crystal, symmetry, theory, modulus of rigidity [GPa]
Sc₆MgHf₂, P-6m2, ML-DFT (r2SCAN), 37